Machine-learning estimates, not calculations

estimated r2SCAN+rVV10 gives a Rh(100)/FeAl3Si2(001) junction a work of separation of 5.48 J/m².

estimated r2SCAN+rVV10 gives an AgGaTe2(110)/LuNbO4(010) junction a work of separation of 0.23 J/m².

estimated r2SCAN+rVV10 predicts that a Ti5Si3(10-10)/polar orthorhombic ZrO2(110) junction (remark: this method failed a lab check: work of separation) has a work of separation of 3.07 J/m².

estimated r2SCAN+rVV10 predicts that a film of Nb(110) on MoC(10−11) (remark: this method has passed no lab check, and failed one on pairs that react) has a work of separation of 4.73 J/m².